# Values estimated by a neural network

* S30NiRhO32 in P4/mmm: ML-DFT-HSE06 predicted E_gap 1.76 eV
* Zr2TiVGePt11 in P63/mmc: ML-DFT-HSE06 predicted E_gap 0.00 eV
* Ag4As4Se3O9 in P-1: ML-DFT-HSE06 predicted E_gap 2.35 eV
* Tm2OS2 in P21/c: ML-DFT-HSE06 (remark: 4f levels left out) predicted E_gap 3.70 eV
* SrCa2Al6C6 in P-3m1: ML-evGW0 predicted E_gap 1.51 eV
* GeV4Se8 in Imm2: ML-DFT-HSE06 predicted E_gap 0.33 eV
* Ag5TiF8 in R3m: ML-DFT-HSE06 predicted E_gap 0.14 eV
* Li4FeH6 in R-3c: ML-DFT-HSE06 predicted E_gap 3.73 eV
* Er2Pb2O7 in P-1: ML-DFT-HSE06 (remark: 4f levels left out) predicted E_gap 2.08 eV
* Hf3Ni4Bi4 in I-42m: ML-DFT-HSE06 predicted E_gap 0.58 eV
* Ba5SrTe6 in C2/m: ML-DFT-HSE06 predicted E_gap 2.31 eV
* Rb2LiAlP2 in Ibam: ML-DFT-HSE06 predicted E_gap 2.44 eV